Machine-learning estimates for real and hypothetical materials:

| crystal | symmetry | theory | energy separation ΔE to the next valence band [eV] |
|---|---|---|---|
| monoclinic C5H3ClCuNS | P21/c | ML-r2SCAN+rVV10 | 0.00 |
| monoclinic K2RbTlF4 | P2/m | ML-DFT (r2SCAN) | 1.37 |
| orthorhombic CdAl3Sb5 | P2221 | ML-r2SCAN+rVV10 | 0.00 |
| rhombohedral Rb2LiUGeO7 | R3m | ML-DFT (r2SCAN) | 0.03 |